Estimated by a model fitted to DFT

- bixbyite indium oxide (#206), Ca–Se defect pair (Ca$_{In}$–Se$_{O}$): ML-estimated hybrid DFT (HSE06) (remark: shallow levels aren't counted) (5+/3+) thermodynamic transition level above the valence band edge 0.93 eV
- monoclinic zirconia, Ba–N defect pair (Ba$_{Zr}$–N$_{O}$): surrogate hybrid DFT (HSE06) (remark: shallow levels aren't counted) (0/1−) thermodynamic transition level above the valence band edge 2.24 eV
- gallium oxide (Ga$_2$O$_3$) (#12), diffusion of interstitial Nb, β-phase, +1 charge state: estimated DFT (r2SCAN) migration barrier 1.16 eV
- wurtzite zinc oxide, C–Cl defect pair (C$_{O}$–Cl$_{O}$): ML-predicted hybrid DFT (HSE06) binding energy of the complex (positive = bound) for neutral pair from neutral constituents 1.14 eV
- diamond cubic silicon, Fe–K defect pair (Fe$_{i}$–K$_{i}$): ML-hybrid DFT (HSE06) binding energy of the complex (positive = bound) for E$_F$ at the CBM 0.19 eV
- zinc-blende gallium antimonide (#216), vacancy–F defect pair (Va$_{Sb}$–F$_{i}$): estimated hybrid DFT (HSE06) (remark: shallow levels aren't counted) (0/2−) thermodynamic transition level above the valence band edge 0.67 eV
- ZnTe (F-43m), O on Te's site next to Ti on Zn's site: ML-estimated hybrid DFT (HSE06) binding energy of the complex (positive = bound) for E$_F$ at the VBM 0.13 eV
- molybdenite (molybdenum disulfide) (#194), K–N defect pair (K$_{i}$–N$_{i}$): surrogate hybrid DFT (HSE06) (remark: shallow levels aren't counted) (2+/1+) thermodynamic transition level above the valence band edge 0.21 eV
- hafnon (hafnium silicate), Cu–Cu defect pair (Cu$_{Si}$–Cu$_{Si}$): ML-predicted hybrid DFT (HSE06) binding energy of the complex (positive = bound) for (Cu$_{Si}$-Cu$_{Si}$) (q = +1) from Cu$_{Si}$ (q = 0) + Cu$_{Si}$ (q = +1) 0.8 eV
- theta-alumina, Si–W defect pair (Si$_{O}$–W$_{Al}$): ML-hybrid DFT (HSE06) binding energy of the complex (positive = bound) for (Si$_{O}$-W$_{Al}$) (q = +2) from Si$_{O}$ (q = 0) + W$_{Al}$ (q = +2) 1.84 eV
- cubic Y2O3 (Ia-3), Cd on Y's site next to interstitial F: ML-estimated hybrid DFT (HSE06) (remark: shallow levels aren't counted) (1−/2−) thermodynamic transition level above the valence band edge 1.68 eV
- magnesium oxide (MgO) (#225), diffusion of interstitial Cr, rock-salt, +2 charge state: surrogate hybrid DFT (HSE06) migration barrier 0.69 eV
- wurtzite BeO (P63mc), interstitial Cl next to interstitial Na: estimated hybrid DFT (HSE06) binding energy of the complex (positive = bound) for (Cl$_{i}$-Na$_{i}$) (q = -2) from Cl$_{i}$ (q = -1) + Na$_{i}$ (q = -1) 1.67 eV
- gallium nitride (GaN) (#186), diffusion of interstitial O, wurtzite, -2 charge state: ML-estimated DFT (r2SCAN) migration barrier 1.71 eV
- diamond-cubic germanium, Cu interstitial defect neighboring a vanadium interstitial defect: surrogate hybrid DFT (HSE06) binding energy of the complex (positive = bound) for (Cu$_{i}$-vanadium$_{i}$) (q = +2) from Cu$_{i}$ (q = +1) + vanadium$_{i}$ (q = +1) 0.12 eV
- tetragonal SrTiO3 (I4/mcm), Cu on Ti's site next to interstitial F: ML-hybrid DFT (HSE06) binding energy of the complex (positive = bound) for E$_F$ at the CBM 0.16 eV
- alpha-tin monoxide, C–H defect pair (C$_{O}$–H$_{i}$): estimated hybrid DFT (HSE06) binding energy of the complex (positive = bound) for neutral pair from neutral constituents 0.61 eV
- beta-silicon nitride, vacancy–K defect pair (Va$_{Si}$–K$_{i}$): surrogate hybrid DFT (HSE06) binding energy of the complex (positive = bound) for (Va$_{Si}$-K$_{i}$) (q = -1) from Va$_{Si}$ (q = -2) + K$_{i}$ (q = +1) 3.28 eV
- HZO (HfZrO$_4$) (#7), diffusion of interstitial Fe, ordered ferroelectric, +4 charge state: estimated DFT (r2SCAN) migration barrier 2.49 eV
- hafnium oxide (HfO$_2$) (#14), diffusion of interstitial Al, monoclinic, +1 charge state: ML-DFT (r2SCAN) migration barrier 2.67 eV
- diamond (carbon), Be–Ni defect pair (Be$_{C}$–Ni$_{i}$): surrogate hybrid DFT (HSE06) binding energy of the complex (positive = bound) for neutral pair from neutral constituents 4.96 eV
- ZB gallium arsenide, B–Cl defect pair (B$_{Ga}$–Cl$_{As}$): ML-predicted hybrid DFT (HSE06) (remark: shallow levels aren't counted) (2+/0) thermodynamic transition level above the valence band edge 0.87 eV
- 2H-tungsten diselenide, Si–Ta defect pair (Si$_{W}$–Ta$_{W}$): ML-hybrid DFT (HSE06) binding energy of the complex (positive = bound) for (Si$_{W}$-Ta$_{W}$) (q = -2) from Si$_{W}$ (q = -1) + Ta$_{W}$ (q = -1) -0.42 eV
- cubic cadmium telluride, Hf–Co defect pair (Hf$_{Cd}$–Co$_{i}$): surrogate hybrid DFT (HSE06) binding energy of the complex (positive = bound) for (Hf$_{Cd}$-Co$_{i}$) (q = +1) from Hf$_{Cd}$ (q = 0) + Co$_{i}$ (q = +1) 0.26 eV
- hexagonal boron nitride, Cl–O defect pair (Cl$_{i}$–O$_{i}$): ML-hybrid DFT (HSE06) (remark: shallow levels aren't counted) (1+/1−) thermodynamic transition level above the valence band edge 2.02 eV
- lithium tantalate (LiTaO$_3$) (#161), diffusion of interstitial Ga, rhombohedral, +1 charge state: ML-predicted hybrid DFT (HSE06) migration barrier 1.07 eV
- silicon carbide (SiC) (#186), diffusion of interstitial vanadium, 4H, neutral: surrogate DFT (r2SCAN) migration barrier 2.78 eV
- rhombohedral LaAlO3 (R-3c), Ba on La's site next to interstitial Ni: ML-estimated hybrid DFT (HSE06) binding energy of the complex (positive = bound) for (Ba$_{La}$-Ni$_{i}$) (q = +1) from Ba$_{La}$ (q = -1) + Ni$_{i}$ (q = +2) 0.5 eV
- zinc-blende SiGe (F-43m), interstitial Be next to interstitial K, an ordered alloy: ML-estimated hybrid DFT (HSE06) binding energy of the complex (positive = bound) for (Be$_{i}$-K$_{i}$) (q = +1) from Be$_{i}$ (q = 0) + K$_{i}$ (q = +1) 0.35 eV
- zirconium silicate (ZrSiO$_4$) (#141), Mg–Se defect pair (Mg$_{Si}$–Se$_{O}$): estimated hybrid DFT (HSE06) (remark: shallow levels aren't counted) (0/1−) thermodynamic transition level above the valence band edge 2.68 eV
- zinc selenide (ZnSe) (#216), vacancy-assisted diffusion of substitutional P on Se sites, zinc-blende, +3 charge state: ML-predicted hybrid DFT (HSE06) migration barrier 1.54 eV
- α-quartz SiO2 (P3221), P on Si's site next to interstitial Na: ML-hybrid DFT (HSE06) binding energy of the complex (positive = bound) for neutral pair from neutral constituents 3.72 eV